Surrogate-model predictions

We ran estimated hybrid DFT (HSE06) on the Fe-B pair (Fe_{i}–B_{Hf}) in monoclinic HfO2 (space group P21/c) (remark: shallow levels aren't counted) and found that its (0/-) defect level above the top of the valence band is 3.88 eV.
We ran surrogate hybrid DFT (HSE06) on Mg on Ga's site next to Y on Ga's site in wurtzite GaN (space group P63mc) (remark: shallow levels aren't counted) and found that its (0/-) defect level above the top of the valence band is 0.21 eV.
We ran estimated hybrid DFT (HSE06) on the F-Ca pair (F_{i}–Ca_{Si}) in low quartz (SiO2) (remark: shallow levels aren't counted) and found that its (-/2-) defect level above the top of the valence band is 3.5 eV.
We ran ML-estimated hybrid DFT (HSE06) on the K-Al pair (K_{In}–Al_{In}) in bixbyite In2O3 (remark: shallow levels aren't counted) and found that its (-/2-) defect level above the top of the valence band is 1.45 eV.
We ran surrogate hybrid DFT (HSE06) on the Cu-C pair (Cu_{i}–C_{O}) in alpha-Al2O3 (space group R-3c) (remark: shallow levels aren't counted) and found that its (+/0) defect level above the top of the valence band is 3.66 eV.
When the Li-Fe pair (Li_{Sn}–Fe_{Sn}) in rutile SnO2 (space group P42/mnm) is calculated with ML-predicted hybrid DFT (HSE06) (remark: shallow levels aren't counted), the (+/0) defect level above the top of the valence band is 0.67 eV.
We ran surrogate hybrid DFT (HSE06) on the vacancy-C pair (V_{Ge}–C_{O}) in rutile GeO2 (remark: shallow levels aren't counted) and found that its (2-/4-) defect level above the top of the valence band is 3.65 eV.
We ran ML-hybrid DFT (HSE06) on Hf on Ga's site next to Te on O's site in β-Ga2O3 (space group C2/m) (remark: shallow levels aren't counted) and found that its (3+/+) defect level above the top of the valence band is 1.31 eV.
When the Mg-Fe pair (Mg_{Hf}–Fe_{Hf}) in HfZrO4 (space group Pc) (ordered alloy) is calculated with ML-predicted hybrid DFT (HSE06) (remark: shallow levels aren't counted), the (3-/4-) defect level above the top of the valence band is 3.65 eV.
We ran estimated hybrid DFT (HSE06) on the Mn-P pair (Mn_{i}–P_{Zn}) in wurtzite ZnO (remark: shallow levels aren't counted) and found that its (5+/3+) defect level above the top of the valence band is 0.65 eV.
We ran ML-predicted hybrid DFT (HSE06) on the Ge-Ag pair (Ge_{Al}–Ag_{Al}) in wurtzite AlN (space group P63mc) (remark: shallow levels aren't counted) and found that its (+/0) defect level above the top of the valence band is 0.72 eV.
We ran estimated hybrid DFT (HSE06) on the vacancy-Ca pair (V_{O}–Ca_{La}) in A-type La2O3 (remark: shallow levels aren't counted) and found that its (+/0) defect level above the top of the valence band is 3.97 eV.
We ran ML-predicted hybrid DFT (HSE06) on the In-Ga pair (In_{Ge}–Ga_{Ge}) in zinc-blende SiGe (ordered alloy) (remark: shallow levels aren't counted) and found that its (-/2-) defect level above the top of the valence band is 0.26 eV.
We ran ML-predicted hybrid DFT (HSE06) on the complex formed by a vanadium interstitial and Mn substituting for Si in beta-Si3N4 (remark: shallow levels aren't counted) and found that its (2-/3-) defect level above the top of the valence band is 5.69 eV.
We ran ML-estimated hybrid DFT (HSE06) on the F-Mn pair (F_{i}–Mn_{Zr}) in baddeleyite (ZrO2) (remark: shallow levels aren't counted) and found that its (0/-) defect level above the top of the valence band is 1.6 eV.
When the Te-Nb pair (Te_{O}–Nb_{Sr}) in tetragonal SrTiO3 is calculated with surrogate hybrid DFT (HSE06) (remark: shallow levels aren't counted), the (5+/3+) defect level above the top of the valence band is 1.4 eV.